A fitted model's guesses for real and hypothetical materials (not simulated directly):

- CaLaInMg (space group F-43m): ML-r²SCAN imaginary part of the interband dielectric function at 2 eV 23.3
- Sr2Bi (space group #139): ML-r²SCAN+rVV10 B/G ratio 1.35
- ZnSnPAs (space group #9), V_As, in the growth limit that most favours this defect: ML-r²SCAN+rVV10 with HSE06 band edges (remark: further charges may be stable) defect formation energy of the -1 charge state for E_F at the valence band edge 2.18 eV
- AgGeNbO5 (space group C2/c): ML-r²SCAN vibrational free energy F_vib at T = 50 K 64.5 meV per atom